Machine-learning estimates, not calculations

- beryllium (0001) (P63/mmc) on top of Pt3Ge2 (100) (Pnma): ML-predicted r2SCAN+rVV10 ideal work of separation 3.47 J/m²
- Cmcm MgTi2O5(001) on C2/c YNbO4(010): ML-predicted r2SCAN+rVV10 ideal work of separation 1.19 J/m²
- Pnma SrRuO3(010) on Pca21 Bi2MoO6(100): ML-predicted r2SCAN+rVV10 (remark: this method failed a lab check: work of separation) ideal work of separation 1.29 J/m²
- strontium hydride bromide (001) (P4/nmm) on top of scandium nitride (100) (Fm-3m): ML-predicted r2SCAN+rVV10 ideal work of separation 0.29 J/m²
- tellurium dioxide (101) (P41212) on top of magnesium tetraboride (101) (Pnma): ML-predicted r2SCAN+rVV10 ideal work of separation 2.09 J/m²
- Mo3B2 (110) (P4/mbm) on top of titanium dioxide (100) (P42/mnm): ML-predicted r2SCAN+rVV10 (remark: this method failed a lab check: work of separation) ideal work of separation 2.28 J/m²
- scandium trialuminide (100) (Pm-3m) on top of NbIr3 (111) (Pm-3m): ML-predicted r2SCAN+rVV10 ideal work of separation 4.63 J/m²
- YGe3 (010) (Cmcm) on top of trinickel silicide (100) (Pm-3m): ML-predicted r2SCAN+rVV10 ideal work of separation 4.39 J/m²
- trinickel diselenide (10-11) (R32) on top of tantalum nitride (100) (Fm-3m): ML-predicted r2SCAN+rVV10 ideal work of separation 1.47 J/m²
- Fm-3m SnF3(100) on F-43m CdS(100): ML-predicted r2SCAN+rVV10 ideal work of separation 0.48 J/m²
- LiGa (110) (Fd-3m) on top of YCu5 (0001) (P6/mmm): ML-predicted r2SCAN+rVV10 ideal work of separation 2.27 J/m²
- TaNi2 (001) (I4/mmm) on top of TcP3 (100) (Pnma): ML-predicted r2SCAN+rVV10 (remark: this method failed a lab check: work of separation) ideal work of separation 3.3 J/m²
- zirconium digermanide (001) (Cmcm) on top of cesium tellurium bromide (100) (Fm-3m): ML-predicted r2SCAN+rVV10 (remark: this method failed a lab check: work of separation) ideal work of separation 0.37 J/m²
- ruthenium dioxide (110) (P42/mnm) on top of sodium sulfide (110) (Fm-3m): ML-predicted r2SCAN+rVV10 (remark: this method failed a lab check: work of separation) ideal work of separation 1.47 J/m²
- tantalum borate (110) (I41/amd) on top of barium titanate (210) (P4mm): ML-predicted r2SCAN+rVV10 ideal work of separation 1.27 J/m²
- CuPd (110)/β-NaFeO2-type magnesium silicon nitride (100): ML-predicted r2SCAN+rVV10 (remark: this method failed its lab check) ideal work of separation 2.11 J/m²
- Hf2Te (100) (C2/m) on top of scandium(III) sulfide (001) (Fddd): ML-predicted r2SCAN+rVV10 (remark: this method failed a lab check: work of separation) ideal work of separation 1.12 J/m²
- Pm-3m K3AuO(100) on P4/nmm WO3(001): ML-predicted r2SCAN+rVV10 ideal work of separation 0.66 J/m²
- P21/m Pt6Si5(001) on Pm-3n Nb3Au(111): ML-predicted r2SCAN+rVV10 ideal work of separation 4.76 J/m²
- Zr5Te4 (100) (I4/m) on top of nickel monoboride (110) (Cmcm): ML-predicted r2SCAN+rVV10 ideal work of separation 2.72 J/m²
- nickel diantimonide (010) (Pnnm) on top of copper zinc germanium sulfide (001) (I-42m): ML-predicted r2SCAN+rVV10 (remark: this method failed a lab check: work of separation) ideal work of separation 0.64 J/m²
- platinum (110) (Fm-3m) on top of tin monosulfide (100) (Pnma): ML-predicted r2SCAN+rVV10 (remark: this method failed a lab check: work of separation) ideal work of separation 2.28 J/m²
- ErMg (100) (Pm-3m) on top of yttrium monoselenide (100) (Fm-3m): ML-predicted r2SCAN+rVV10 ideal work of separation 1.46 J/m²
- barium zirconate (100) (Pm-3m) on top of lead zirconate (001) (Pbam): ML-predicted r2SCAN+rVV10 ideal work of separation 2.63 J/m²